A fitted model's guesses for known or invented materials (not simulated directly):

Au6 P12 Si3 Sn7(1 1 0) surface [Cmm2, #35] by ML-r²SCAN+rVV10 => surface energy 0.87 J/m2
alpha-neodymium metaborate by ML-HSE => electronic permittivity 3.01
amorphous Hf54Sr34Al12 oxynitride with 7% N by ML-r²SCAN+rVV10 (remark: a learned potential made the glass) => formation energy -3.40 eV/atom
Ba2 Ca1 O3 [Immm, #71], Mn substitutional on Ca (Mn$_\text{Ca}$) by ML-r²SCAN with HSE06 band edges (remark: further charges may be stable) => transition level above valence band (+1/0) 2.05 eV
junction between GaSb and GaP$_{0.875}$As$_{0.125}$ (substrate: In$_{0.375}$Ga$_{0.625}$As(001)) by ML-HSE06 with spin–orbit coupling (remark: this method failed a lab check) => hole barrier from the first layer into the second 0.96 eV
Mg3 O2 S1 [Cc, #9], S interstitial (S$_\text{i}$), growth conditions most conducive to defect formation by ML-r²SCAN+rVV10 with HSE06 band edges (remark: further charges may be stable) => formation energy with Fermi level in mid gap 2.65 eV
junction between Ga$_{0.875}$In$_{0.125}$As and AlSb$_{0.25}$As$_{0.75}$ (substrate: GaAs(001)) by ML-HSE06 with spin–orbit coupling (remark: this method failed a lab check) => hole barrier from the first layer into the second 0.12 eV
amorphous Ge47S25Te23Se5 by ML-r²SCAN (remark: a learned potential made the glass) => static dielectric constant 22.2
Ga1 In1 S1 Se1 [R3m, #160] by ML-r²SCAN+rVV10 => shear modulus 17.7 GPa
MnHf on an amorphous ZrO$_{2}$ substrate by ML-r²SCAN (remark: a learned potential made the glass) => unrelaxed work of separation 3.98 J/m²
C4 Li2 Mn4 O21 Si5 [P2$_{1}$, #4] by ML-r²SCAN+U (remark: without LO-TO splitting) => highest zone-center phonon frequency 1640 cm-1
film of BP (100) on InF$_{3}$ (10-14) by ML-r²SCAN+rVV10 (remark: this method failed a lab check) => work of separation 2.01 J/m²
SrCN2 [R-3m], Eu on Sr's site, in the growth that favours it most by ML-r²SCAN with HSE06 band edges (remark: further charges may be stable) => formation energy with Fermi level in mid gap 0.47 eV
Br2 Cs2 O9 Os1 Re2 [Pbcn, #60], Mn substitutional on Re (Mn$_\text{Re}$) by an ML model of the study of a defect (r²SCAN, against HSE06's band edges) (remark: further charges may be stable) => defect's formation energy in mid-gap, under the growth that favours it 2.75 eV
Fe1 Mn1 O6 Sc2 [R3m, #160] by ML-r²SCAN+U => shear modulus 72 GPa
Y2TiO5 [Pnma], Zr on Y's site, in the growth that favours it most by ML-r²SCAN with HSE06 band edges (remark: further charges may be stable) => formation energy with Fermi level in mid gap -1.05 eV
Cu1 In1 Rh1(10-10) surface [P-62m, #189] by ML-r²SCAN => work function 4.38 eV
junction between Al$_{0.5625}$In$_{0.4375}$As and Zn$_{0.5625}$Cd$_{0.3125}$Mg$_{0.125}$S$_{0.625}$Se$_{0.375}$ (substrate: InP(110)) by ML-HSE06 with spin–orbit coupling (remark: this method failed a lab check) => hole barrier from the first layer into the second 0.94 eV
Sn$_{2}$P$_{2}$O$_{7}$ (stannous pyrophosphate) [Fd-3m, #227] by ML-HSEsol => formation energy -1.78 eV/atom
Ir1 La6 S5 [C2/m, #12] by ML-r²SCAN+rVV10 => shear modulus 38.4 GPa
amorphous Al$_{30.7}$Si$_{6.5}$Zr$_{6}$O$_{28.4}$N$_{28.4}$ by ML-r²SCAN with HSE06's shift (remark: a learned potential made the glass; this method failed a lab check) => estimated Tauc gap 3.92 eV
MnIrF6 [R-3] by ML-r²SCAN+U and HSE06 => electronic permittivity 2.80
Pb1 Sr4 Te5(10-11) surface [R-3m, #166], from the bulk band edges by ML-HSE => ionization energy 4.96 eV
LaBa3Bi3 [R-3] by ML-r²SCAN and r²SCAN+rVV10 => electronic permittivity 10.4
CuSe$_{2}$ (010) deposited on CsAu (110) by ML-r²SCAN+rVV10 with HSE06 band edges (remark: this method failed a lab check) => electron barrier 0.82 eV
CoPd5Ge3 [Amm2] by ML-r²SCAN => phonon-limited resistivity at 300 K 42.8 μΩ cm
B2 V1 Zr2(01-12) surface [R-3m, #166] by ML-GGA-PBEsol => work function 3.51 eV
amorphous Ho$_{2}$Si$_{2}$O$_{7}$/GaN stack by ML-r²SCAN with hybrid band edges (remark: a learned potential made the glass; this method failed a lab check; 4f levels left out) => electron barrier 2.79 eV
Ba2GePdO6 [C2/c] by ML-HSE => estimated band gap 2.81 eV
Cu1 H16 I4 Mn12 O2 S2 [P-1, #2] by ML-r²SCAN+rVV10 => bulk modulus 25.0 GPa
film of FeSe$_{2}$ (101) on PdS$_{2}$ (001) by ML-r²SCAN+rVV10 (remark: this method failed a lab check) => work of separation 0.46 J/m²
As4 Cd1 Ga4 S1 [I-4, #82] by ML-r²SCAN and r²SCAN+rVV10 => static dielectric constant 13.4